Surrogate-model predictions

{"formula": "Im-3m Li(100) on I4/mcm Ta2Ni(101)", "xc": "ML-r2SCAN+rVV10", "work per unit area to separate the interface into two free surfaces [J/m2]": 2.63}
{"formula": "Co₂AlSi₂ (0001) (P3̄m1) grown on BN (0001) (P6₃/mmc)", "xc": "ML-r2SCAN+rVV10", "remark": "this method failed a lab check: work of separation", "work per unit area to separate the interface into two free surfaces [J/m2]": 0.38}
{"formula": "P6/mmm BaAg5(0001) on Pca21 ZrO2(210)", "xc": "ML-r2SCAN+rVV10", "remark": "this method failed a lab check: work of separation", "work per unit area to separate the interface into two free surfaces [J/m2]": 1.4}
{"formula": "Nb₂B₃ (010) (Cmcm) grown on GaN (110) (F4̄3m)", "xc": "ML-r2SCAN+rVV10", "remark": "this method failed a lab check: work of separation", "work per unit area to separate the interface into two free surfaces [J/m2]": 3.44}
{"formula": "Nb₃B₄ (001) (Immm) grown on Gd₂BiO₂ (103) (I4/mmm)", "xc": "ML-r2SCAN+rVV10", "work per unit area to separate the interface into two free surfaces [J/m2]": 2.54}
{"formula": "CuSe₂ (010) (Pnnm) grown on Cu₂O (110) (Pn3̄m)", "xc": "ML-r2SCAN+rVV10", "remark": "this method failed a lab check: work of separation", "work per unit area to separate the interface into two free surfaces [J/m2]": 1.23}
{"formula": "CoSn₂ (101) (I4/mcm) grown on TiC (100) (Fm3̄m)", "xc": "ML-r2SCAN+rVV10", "work per unit area to separate the interface into two free surfaces [J/m2]": 1.57}
{"formula": "Ti₃Al (101̄0) (P6₃/mmc) grown on YSi₂ (001) (I4₁/amd)", "xc": "ML-r2SCAN+rVV10", "work per unit area to separate the interface into two free surfaces [J/m2]": 3.51}